Crystal & Space group & Case & Theory & Result \\
\hline
rhombohedral Pb$_{4}$Se$_{3}$S & #160 & temperature: 300 K & ML-r2SCAN+rVV10 & C$_{v}$-weighted anharmonic phonon linewidth as % of frequency 7.03 \\
rhombohedral Gd$_{2}$GeBr$_{2}$ & #166 & temperature: 300 K & ML-r2SCAN+rVV10 & thermal diffusivity α (lattice only) 3.56 mm²/s \\
tetragonal AgMg$_{4}$Sr$_{2}$Se$_{3}$ & #115 & - & ML-r2SCAN & daylight transmission at 10 nm thickness 58.6 % \\
Ti3Nb2Rh2 & I4/mmm & - & ML-r2SCAN & −ε$_{1}$/ε$_{2}$ at 633 nm 0.32 \\
Ca2Ge & Pnma & at 300 K & ML-r2SCAN & median heat-carrier lifetime 4.9 ps \\
tetragonal Hf$_{2}$FeCuO$_{6}$ & #137 & - & ML-r2SCAN+U shifted to the HSE06 gap & α$_{direct}$ at λ = 589 nm 0.2 per μm \\
tetragonal GaMn$_{5}$Ge$_{4}$ & #123 & - & ML-r2SCAN & unscreened Drude plasma energy 4.36 eV \\
V12MnGe3 & I41 & - & ML-r2SCAN & imaginary part of the interband dielectric function at 1 eV 56 \\